{"formula": "tetragonal HoSF", "sg": "P4/nmm", "xc": "ML-r²SCAN", "vibrational free energy (100 K) [meV/atom]": 38.4}
{"formula": "orthorhombic Ag6AuSn", "sg": "Pmm2", "xc": "ML-r²SCAN", "universal anisotropy index": 0.43}